Approximate values from a learned model:

Q: What does ML-HSE give for CuPa(PO4)2 (P-1)?
A: The estimated bandgap energy is 2.63 eV.

Q: What does ML-r²SCAN+U give for Fe<sub>4</sub>Hf<sub>2</sub>BaO<sub>11</sub> (Cc, no. 9)?
A: The estimated bandgap energy is 2.40 eV.

Q: What does ML-r²SCAN give for CoV<sub>6</sub>HfB<sub>2</sub> (P2<sub>1</sub>/c, no. 14)?
A: The formation enthalpy is -0.33 eV atom⁻¹.

Task: estimate the ML-r²SCAN+rVV10 result for Bi<sub>3</sub>In<sub>2</sub>La<sub>4</sub>Se<sub>3</sub> (P4/mmm, no. 123).
Answer: estimated bandgap energy 0.00 eV

Q: What does ML-r²SCAN give for a (010)-oriented AlNaSiO<sub>4</sub> surface (Pca2<sub>1</sub>, no. 29)?
A: The specific surface energy is 1.04 J m-2.

Q: What does ML-HSE06 + SOC give for a ZnO/In<sub>0.25</sub>Al<sub>0.5</sub>Ga<sub>0.25</sub>N heterostructure, pseudomorphic on GaN(10−10) (remark: this method failed a lab check)?
A: The valence band discontinuity ΔE<sub>v</sub> (positive if higher in ZnO) is 0.15 eV.

Task: estimate the ML-r²SCAN+rVV10 result for non-crystalline Si<sub>40</sub>As<sub>26</sub>Se<sub>15</sub>S<sub>19</sub> (at.%) (remark: a learned potential made the glass).
Answer: modulus of elasticity 33.6 GPa

Task: estimate the ML-r²SCAN and r²SCAN+rVV10 result for Sb<sub>2</sub>O<sub>5</sub> (antimony(V) oxide) (P2<sub>1</sub>/m, no. 11).
Answer: optical permittivity ε<sub>opt</sub> 4.14

Q: What does ML-r²SCAN give for AlNi<sub>9</sub>Zr<sub>2</sub> (P4/mmm, no. 123)?
A: The formation enthalpy is -0.42 eV atom⁻¹.

Task: estimate the ML-r²SCAN result for Be<sub>2</sub>LaO<sub>4</sub>H (Pbca, no. 61).
Answer: optical permittivity ε<sub>opt</sub> 3.43

Q: What does ML-r²SCAN+U give for W<sub>8</sub>Sn<sub>5</sub>O<sub>22</sub> (P6<sub>3</sub>/m, no. 176)?
A: The formation enthalpy is -1.92 eV atom⁻¹.

Task: estimate the ML-r²SCAN+rVV10 result for the (101) surface of La2CrCoIr2 (P21/m).
Answer: specific surface energy 1.48 J m-2

Q: What does ML-r²SCAN+rVV10 give for Mo<sub>5</sub>Ge<sub>3</sub>(101) grown on SrHfO<sub>3</sub>(010) (remark: this method failed a lab check)?
A: The ideal work of separation is 1.72 J m-2.

Task: estimate the ML-r²SCAN+rVV10 result for amorphous Ge44Mo41Ba15 oxide (remark: a learned potential made the glass).
Answer: formation energy -2.20 eV atom⁻¹

Task: estimate the ML-HSE result for a neutral V<sub>Se</sub> center in AgAsSe<sub>2</sub> (I-42d, no. 122) (Se-rich growth conditions).
Answer: defect formation energy 1.18 eV

Q: What does ML-r²SCAN give for a (31-1)-oriented Ga<sub>3</sub>Cu<sub>2</sub>Y<sub>2</sub> surface (C2/m, no. 12)?
A: The work function Φ is 3.74 eV.